Approximate values from a learned model for possibly hypothetical materials (not simulated directly):

ML-r²SCAN run on trigonal CrMo14V (space group P31m), (0001)-oriented surface finished: hydrogen adsorption energy calculated with the r²SCAN functional = -0.8 eV
ML-r2SCAN+rVV10 run on RuAl (110) on CrB-structured TaB (111) (remark: this method failed a lab check) finished: ideal work of separation = 4.6 J/m^2